ML-RPBE gives the (110) surface of Mo₃ClO₄ (space group #225) an E_ads(O) from RPBE of -0.64 eV.